formula & space group & case & method & remark & result \\
\hline
Ca$_4$Mn$_5$V$_3$CoPd & P$\bar{3}$m1 & - & ML-DFT (r2SCAN) & - & degree of transport spin polarisation 24 % \\
CaAgSF & P4/nmm & - & ML-DFT (r2SCAN) & - & estimated derivative of the smallest direct gap with respect to ln V -2.61 eV \\
La$_2$Ir$_2$Zn & Immm & - & ML-DFT (r2SCAN) & - & spin-orbit-corrected formation energy per atom -0.70 eV per atom \\
Ti$_3$AsSe$_4$ & I$\bar{4}$2m & neutral titanium monovacancy (V$_{\mathrm{Ti}}$) & ML-DFT (r2SCAN) & - & M$_{tot}$(with vacancy) − M$_{tot}$(pristine) -0.069 Bohr magnetons \\
MgCo$_6$Ge & P4/mmm & - & ML-DFT (r2SCAN) & - & C13 133 GPa \\
Li$_2$RuBr$_2$Cl$_2$F$_2$ & P2$_1$ & - & ML-r2SCAN+rVV10 shifted to the HSE06 gap & - & ideal solar cell efficiency for a 0.5 μm thick absorber with direct absorption only 16.0 % \\
RbBeInCl$_4$ & P2$_1$ & - & ML-r2SCAN+rVV10 & - & m$_h$* along c 3.6 m_e \\
LaV3O9 & C2/c & - & ML-DFT (r2SCAN) & - & volume 16.5 Å³/atom \\
P6$_3$/mmc Ho(0001) on P6$_3$/mmc Hf(0001) & - & - & ML-r2SCAN+rVV10 & - & contact potential difference (CPD) -1.19 eV \\
La$_5$Si$_{10}$Pd$_3$Rh$_2$ & P6$_3$/mmc & - & ML-DFT (r2SCAN) & - & CIELAB lightness 74.9 \\
Ba$_3$FeRhO$_6$ & R$\bar{3}$c & at T = 300 K & ML-r2SCAN+U & - & phonon frequency at which cumulative κ$_{lat}$ reaches 90% of the total 170 cm^-1 \\
Li$_2$CeMgSe$_4$ & P2/m & - & ML-r2SCAN+rVV10 & - & F$_{vib}$ including zero-point energy at 100 K 23.0 meV atom⁻¹ \\
Ra$_2$Ca$_2$TePN & I4mm & - & ML-DFT (r2SCAN) & - & longitudinal d$_{max}$ 6.5 pC/N \\
Sr$_3$Ga$_3$SbSi$_2$O$_{14}$ & P321 & - & ML-DFT (r2SCAN) & - & F$_{vib}$ including zero-point energy at 1000 K -206 meV atom⁻¹ \\
SrCaZnSbAs & Cmc2$_1$ & - & ML-r2SCAN+rVV10 and r2SCAN & - & highest e$_{31}$,f under substrate clamping 0.58 C/m² \\
Nd2Si4CN6 & P21/c & - & ML-r2SCAN shifted to the HSE06 gap & - & Δn at 589 nm 0.051 \\
C$_{16}$H$_{21}$AlBrSb & P$\bar{1}$ & - & ML-r2SCAN+rVV10 shifted to the HSE06 gap & - & direct-transition absorption coefficient α(589 nm) 0.0 per μm \\
LaV$_2$Ru$_3$ & P4/mmm & - & ML-DFT (r2SCAN) & - & C66 63.8 GPa \\
TiN(001)/monoclinic tungsten trioxide-structured WO$_3$(001) interface & - & - & ML-r2SCAN+rVV10 & this method failed a lab check & work of adhesion W$_{ad}$ (at most 2γ_metal) 1.25 J/m² \\
Hf3Si2As2 & R-3m & - & ML-DFT (r2SCAN) & - & E$_{coh}$ 5.62 eV per atom \\
Ni$_4$Zn$_2$Ga$_3$ & I4/mmm & - & ML-DFT (r2SCAN) & - & DOS(E$_F$) 0.397 per eV per atom \\
MgBiCo2O6 & Pmn21 & - & ML-r2SCAN+U & - & C66 87.2 GPa \\
Co$_3$RhTe$_6$ & R3 & - & ML-DFT (r2SCAN) & - & B 83 GPa \\
AgGaCo$_4$Se$_8$ & F$\bar{4}$3m & - & ML-DFT (r2SCAN) & - & magnon bandwidth 90 meV \\
Sr$_4$Y$_4$Al$_3$In$_{10}$Ag$_3$ & P4/mmm & - & ML-DFT (r2SCAN) & - & (ρλ)_max (worst transport axis) 75 ×10⁻¹⁶ Ω m² \\
TiAg$_2$Zn$_2$ & C2/m & - & ML-DFT (r2SCAN) & - & lowest free-carrier plasma energy 3.03 eV \\
K2CdGeSe4 & I-42m & - & ML-r2SCAN+rVV10 & - & estimated electronic band gap E$_g$ with SOC included 1.99 eV \\
Mn$_3$ScN & Pm$\bar{3}$m & - & ML-DFT (r2SCAN) & - & Debye characteristic temperature 514 K \\
Sr$_2$Ca$_3$Sn$_5$N$_{10}$ & P2$_1$ & silicon on the nitrogen site (Si$_{\mathrm{N}}$) & ML-r2SCAN with HSE06 band edges & further charges may be stable & transition level ε(0/+) measured down from the CBM 0.74 eV \\
Ti$_7$Co$_3$B$_7$ & P$\bar{6}$m2 & - & ML-DFT (r2SCAN) & - & Im ε$_{inter}$ at ħω = 1.25 eV 29.6 \\
Sm$_5$In$_{15}$Cu$_6$Ag$_9$ & Pmmn & - & ML-DFT (r2SCAN) & - & Drude plasma energy (maximum over directions) 4.56 eV \\
Sr$_{10}$Ga$_3$WN$_{12}$ & P$\bar{1}$ & - & ML-DFT (r2SCAN) & - & frequency of the highest polar LO mode 789 cm^-1 \\